At the ML-r2SCAN meta-GGA level, Zn5Al25La8Si2 (P-3m1) shows a plasma frequency of 3.06 eV.

According to ML-r2SCAN meta-GGA, La2GePd4Al3 (P-42m) has a plasma frequency of 4.14 eV.

According to ML-r2SCAN meta-GGA, In3Mg2Sr (P63/mmc) has a plasma frequency of 4.75 eV.

According to ML-r²SCAN+rVV10, LiRaPo2 (C2/m) has a plasma frequency of 3.20 eV.

At the ML-r2SCAN meta-GGA level, Sc2Zr5P7 (Pmc21) shows a plasma frequency of 3.08 eV.

According to ML-r2SCAN meta-GGA, Hf2Pd3Al (Cmmm) has a plasma frequency of 4.08 eV.

At the ML-r2SCAN meta-GGA level, BiCo2Ho5 (I4/mcm) shows a plasma frequency of 1.80 eV.

At the ML-r2SCAN meta-GGA level, In4Mn2Ca3 (I4/m) shows a plasma frequency of 2.60 eV.

According to ML-r2SCAN meta-GGA, V3Co3C (Fd-3m) has a plasma frequency of 2.01 eV.

According to ML-r2SCAN meta-GGA, TiAl14Ni21Pt3 (P-1) has a plasma frequency of 3.12 eV.

At the ML-r2SCAN meta-GGA level, V6Mn5Fe (I-42m) shows a plasma frequency of 3.93 eV.

At the ML-r2SCAN meta-GGA level, NiCa2B10 (Pbam) shows a plasma frequency of 1.67 eV.

According to ML-r2SCAN meta-GGA, HfInRuAl (F-43m) has a plasma frequency of 1.56 eV.

At the ML-r2SCAN meta-GGA level, LaZn2GaSi3Mo3 (Amm2) shows a plasma frequency of 1.83 eV.

At the ML-r2SCAN meta-GGA level, W2Au (C2/m) shows a plasma frequency of 4.72 eV.

According to ML-r2SCAN meta-GGA, WPb2Ir2FeLu (Pmmm) has a plasma frequency of 2.91 eV.